Estimates for ideal, clean interfaces

Pm-3m TiRu(100) on R-3m Ba2NF(01-12) by ML-predicted r2SCAN+rVV10 (remark: this method failed a lab check: work of separation) → work of separation W$_{sep}$ 0.81 J/m^2
orthorhombic Bi$_2$SiO$_5$(110)/orthorhombic SrSnO$_3$(010) interface by ML-predicted r2SCAN+rVV10 → work of separation W$_{sep}$ 1.31 J/m^2
tetragonal VNi$_3$(101)/orthorhombic GeSe(001) interface by ML-predicted r2SCAN+rVV10 (remark: this method failed a lab check: work of separation) → work of separation W$_{sep}$ 2.82 J/m^2
B1 TbTe(100)/hexagonal close-packed Lu(10$\bar{1}$0) interface by ML-predicted r2SCAN+rVV10 → work of separation W$_{sep}$ 1.51 J/m^2
cubic Laves phase YRh$_2$(110)/cubic CuI(110) interface by ML-predicted r2SCAN+rVV10 (remark: this method failed a lab check: work of separation) → work of separation W$_{sep}$ 1.69 J/m^2
orthorhombic FeAl$_3$Si$_2$(001)/orthorhombic SrN$_6$(001) interface by ML-predicted r2SCAN+rVV10 (remark: this method failed a lab check: work of separation) → work of separation W$_{sep}$ 1.15 J/m^2
cubic ZrRu(111)/face-centered cubic Rh(111) interface by ML-predicted r2SCAN+rVV10 → work of separation W$_{sep}$ 4.62 J/m^2
tetragonal CdGeAs$_2$(100)/cubic SrTiO$_3$(100) interface by ML-predicted r2SCAN+rVV10 → work of separation W$_{sep}$ 0.72 J/m^2